Machine-learning estimates, not calculations

surrogate HSE06 predicts that Cd at a site normally held by Zn adjacent to Si substituting for O in wurtzite ZnO has a binding energy of the +2 complex of 0.63 eV.
ML-HSE06 gives In on Zr's site next to interstitial K in monoclinic ZrO2 (remark: shallow levels aren't counted) a 0/-2 ionization level above the VBM of 5.16 eV.
ML-HSE06 gives B on Hf's site next to C on O's site in monoclinic HfO2 (remark: shallow levels aren't counted) a distance of the +1/-3 level below the conduction band of 1.96 eV.
surrogate HSE06 predicts that a nearest-neighbor pair of Re replacing a Si atom and Hf in place of one Si atom in zircon (ZrSiO4) (remark: shallow levels aren't counted) has a transition level for +2/+1 relative to the VBM of 2.91 eV.
ML-predicted HSE06 predicts that a nearest-neighbor pair of tellurium substituting for germanium and a sulfur atom occupying a germanium site in diamond-cubic Ge in Fd-3m has a binding energy (positive if they attract) (Fermi level at mid-gap) of 1.39 eV.
estimated HSE06 gives the Hf_Ga-O_As complex in zinc-blende GaAs a neutral binding energy of 1.63 eV.
ML-HSE06 gives Nb on Si's site next to interstitial Li in α-quartz SiO2 a pair binding energy (Nb_Si(0) + Li_i(+1) → Nb_Si–Li_i(+1)) of 0.27 eV.
ML-HSE06 predicts that Mg on the Al site next to a Cl_i interstitial in wurtzite AlN has a binding energy (positive if they attract) (Fermi level at the valence band's top) of 0.78 eV.
surrogate HSE06 predicts that Ca on In's site next to Ga on In's site in bixbyite In2O3 in Ia-3 (remark: shallow levels aren't counted) has a ε(0/-1) referenced to the valence band edge of 0.9 eV.
ML-predicted HSE06 gives Sc on In's site next to Zn on Ga's site in CuAu-type InGaAs2 (an ordered alloy) a binding energy of the pair in charge state -1 of -0.02 eV.
estimated HSE06 gives zirconium replacing a titanium atom beside tantalum substituting for strontium in tetragonal SrTiO3 a binding energy (positive if they attract) (Ta_Sr(+1) + Zr_Ti(0) → Ta_Sr–Zr_Ti(+1)) of -0.01 eV.
ML-predicted HSE06 gives P on Sn's site next to Sn on O's site in litharge-type SnO (remark: shallow levels aren't counted) a E(+3/+1) − E_VBM of 0.44 eV.
ML-predicted r2SCAN gives Mo on the Si site paired with a Si vacancy in charge state +1 in 3C-SiC a rate-limiting migration barrier of 5.57 eV.
ML-predicted HSE06 gives the 1NN complex of one F atom in place of a host S atom with Cu at a site normally held by Mo in bulk 2H-MoS2 a binding energy (Fermi level at mid-gap) of 1.68 eV.
surrogate r2SCAN gives the -4 state of Ca_B + V_B complex in cubic BN a migration enthalpy of 3.48 eV.
ML-HSE06 predicts that a complex of La replacing a Si atom and Si on the N site in β-Si3N4 has a binding energy when E_F lies at the valence band's top of 5.24 eV.
ML-HSE06 gives Ca on the Zn sublattice directly beside Mg at a site normally held by Zn in crystalline InGaZnO4, with Ga and Zn ordered in rows a Fermi-level-dependent binding energy at the conduction band's bottom of 0.03 eV.
ML-estimated r2SCAN gives Mg-site Ti with an adjacent Mg vacancy carrying total charge -2 in MgO (rock-salt) an energy barrier for diffusion (excluding formation) of 2.51 eV.
ML-predicted r2SCAN gives the Sb interstitial carrying total charge +1 in C in Fd-3m (diamond-cubic) a migration barrier of 5.7 eV.
surrogate HSE06 gives Ge on Be's site next to a vacancy of Be in wurtzite BeO a binding energy when E_F lies at the valence band's top of -0.69 eV.
ML-estimated HSE06 predicts that the nearest-neighbour pair of K at an interstitial site and Ge at a site normally held by Al in θ-Al2O3 (remark: shallow levels aren't counted) has a 0/-2 charge-state transition energy above the VBM of 6.47 eV.
ML-estimated HSE06 gives a complex of the As_i defect and Fe substituting for Al at nearest-neighbour separation in zinc-blende AlAs (remark: shallow levels aren't counted) a -1/-2 level below the conduction band minimum of 0.36 eV.
ML-predicted HSE06 gives substitutional Si on the N site and Zn occupying one Ga site side by side in wurtzite GaN (remark: shallow levels aren't counted) a +4/+2 thermodynamic level below the CBM of 2.28 eV.
ML-estimated HSE06 predicts that Cd on Ge's site next to La on Ge's site in rutile GeO2 in P42/mnm (remark: shallow levels aren't counted) has a -1/-2 level relative to the VBM of 1.52 eV.